Estimated by a model fitted to DFT

According to surrogate r²SCAN+rVV10, a film of hexagonal Ti(10-10) on bcc Nb(100) has an ideal work of separation of 4.24 J m⁻². At the surrogate r²SCAN+rVV10 level, a film of cubic LaPb3(110) on cubic ZrRh3(110) shows an ideal work of separation of 3.11 J m⁻². According to surrogate r²SCAN+rVV10, a film of orthorhombic W2C(010) on rhombohedral Cs2O(0001) (remark: this method failed a lab check: work of separation) has an ideal work of separation of 0.74 J m⁻². According to surrogate r²SCAN+rVV10, Pm-3m ThRh3(111) on Im-3m V(100) has an ideal work of separation of 4.39 J m⁻². At the surrogate r²SCAN+rVV10 level, a film of rock-salt LaBi(100) on rhombohedral GaF3(10-14) (remark: this method failed a lab check: work of separation) shows an ideal work of separation of 1.1 J m⁻². According to surrogate r²SCAN+rVV10, a film of tetragonal CuInS2(110) on orthorhombic BaB2Se6(001) has an ideal work of separation of 0.34 J m⁻². According to surrogate r²SCAN+rVV10, a film of α-Pt2Si(100) on orthorhombic In4Se3(010) (remark: this method failed a lab check: work of separation) has an ideal work of separation of 1.32 J m⁻². According to surrogate r²SCAN+rVV10, a film of hexagonal MgB2(10-10) on tetragonal TeO2(100) (remark: this method failed a lab check: work of separation) has an ideal work of separation of 1.88 J m⁻². According to surrogate r²SCAN+rVV10, a film of cubic ScSe(100) on monoclinic Li3TaO4(001) (remark: this method failed a lab check: work of separation) has an ideal work of separation of 0.77 J m⁻². At the surrogate r²SCAN+rVV10 level, P-4m2 AlInP2(112) [zincblende (110)] on Pnma LaScO3(001) shows an ideal work of separation of 1.73 J m⁻². At the surrogate r²SCAN+rVV10 level, P4/mbm Nb3Si2(100) on I41/amd Zr9S2(001) shows an ideal work of separation of 3.87 J m⁻². According to surrogate r²SCAN+rVV10, P-6m2 InSe(0001) on P63mc CdS(0001)A has an ideal work of separation of 0.28 J m⁻². At the surrogate r²SCAN+rVV10 level, I-4 Ni3P(110) on Fd-3m LaNi2(111) shows an ideal work of separation of 2.57 J m⁻². At the surrogate r²SCAN+rVV10 level, a film of fcc Th(111) on tetragonal HfO2(001) (remark: this method failed a lab check: work of separation) shows an ideal work of separation of 1.68 J m⁻². At the surrogate r²SCAN+rVV10 level, a film of orthorhombic GeS(001) on cubic Cs2PbCl6(100) shows an ideal work of separation of 0.19 J m⁻². At the surrogate r²SCAN+rVV10 level, a film of tetragonal TiAl(001) on TiSi2-type RuAl2(111) (remark: this method failed a lab check: work of separation) shows an ideal work of separation of 3.41 J m⁻².